ML-r2SCAN+rVV10 gives the (100) surface of Ga32SnP31 (P-43m) a γ_surf of 1.20 J/m^2.
ML-r2SCAN meta-GGA gives the neutral point defect V_{S} in CoTiW2S6 (Cmcm, no. 63) (S-rich limit) an E_f of 3.29 eV.
ML-r2SCAN+U and HSE06 predicts that FeSn4(PO4)6 (P-1, no. 2) has a low-frequency dielectric constant of 7.2.
ML-r2SCAN+rVV10 predicts that tetragonal PrOI(001) on a ferroelectric orthorhombic HfO2(110) substrate (remark: this method failed a lab check) has a separation work of 0.42 J/m^2.
ML-r2SCAN meta-GGA predicts that YPaO4 (Pnna, no. 52) has a direction-averaged coefficient of linear thermal expansion (CLTE) at 300 K of 7.7 ×10⁻⁶ K⁻¹.
ML-r2SCAN+U gives MgMnTi2O6 (R3, no. 146) (remark: without LO-TO splitting) a top zone-centre optical mode of 702 1/cm.
ML-r2SCAN+rVV10 predicts that Mn3Mg7I16 (I4122, no. 98) has a modulus of rigidity (G) of 10.5 GPa.
ML-HSE06 hybrid DFT gives the In6SnCl8 (01-12) surface (R-3, no. 148) (from the bulk band edges) an ionisation energy of 5.74 eV.
ML-r2SCAN with HSE06 band edges predicts that IrGe/F-terminated diamond(001) (remark: this method failed a lab check) has an n-type SBH of 1.74 eV.
ML-DFT (PBEsol) predicts that Ba2SrEu3Ni6H18 (C2/m, no. 12) has a bulk resistivity at room temperature of 36.4 μΩ cm.
ML-r2SCANh predicts that CaZnSe2 (I-42d) has a low-frequency dielectric constant of 8.8.
ML-DFT (PBEsol) gives the (111) surface of B3AuN (Pm-3m) a γ_surf of 0.72 J/m^2.
ML-r2SCAN+U gives Ca4NiBi3AtOs2O18 (P-1, no. 2) an effective mass of electrons of 3.2 m₀.
ML-r2SCAN meta-GGA gives an amorphous SiO2–HfO2 dielectric stack incorporating a layer of Ca–Ba–O with cation fractions of 75% Ca and 25% Ba (remark: a learned potential made the glass; this method failed a lab check; the HfO2 is largely crystalline) a V_t shift of -1.045 V.
ML-r2SCAN+rVV10 gives SiC(110) (zinc blende type) with an In(101) overlayer (remark: this method failed a lab check) an ideal work of separation (W_sep) of 1.80 J/m^2.
ML-r2SCAN meta-GGA gives Sr2LaPdPt8 (R-3m, no. 166) a predicted electronic band gap of 0.00 eV.
ML-HSE06 hybrid DFT gives barium lanthanum indate (Pca21, no. 29) a low-frequency dielectric constant of 21.2.
ML-HSE06 hybrid DFT gives D-type holmium(III) sulfide a formation enthalpy of -2.33 eV per atom.
ML-r2SCAN+rVV10 gives 1L-WSi2N4 in contact with ZrN(100) a W_ad (unrelaxed) of 0.61 J/m^2.
ML-r2SCAN+rVV10 with HSE06 band edges predicts that cubic GaN(110) contacted by cubic MgAg(100) (remark: this method failed a lab check) has an n-type SBH of 0.90 eV.
an ML model of the study of adsorption in HSE06 (starting from r2SCAN's structures) gives the Ni8SiB2 (20-1) surface (C2/m, no. 12) an adsorption energy E_ads of H at the HSE06 level of -0.74 eV.
ML-r2SCAN+rVV10 predicts that La3In5O8I4Br4 (P4mm, no. 99) has a bulk modulus B of 37.5 GPa.
ML-r2SCAN+rVV10 gives tetragonal WSi2(101) on a tetragonal CaMoO4(112) substrate (remark: this method failed a lab check) a separation work of 0.95 J/m^2.
an ML model of the study of a defect (r2SCAN+rVV10, against HSE06's band edges) gives the point defect Zn_{i} in Ba3In2P4 (C2/c, no. 15) (remark: further charges may be stable) a ΔH_f of the defect at E_F = E_VBM + E_g/2 in its most favorable growth limit of 1.64 eV.